Values estimated by a neural network for possibly hypothetical materials.

1. GaAs(110) with an IrSi overlayer: ML-DFT (r2SCAN) interface energy per unit area 1.35 J/m2
2. triclinic Cd4H4BrCl3O4(1-12) surface (space group P-1, triclinic), from the bulk band edges: ML-DFT (r2SCAN) ionisation energy 7.29 eV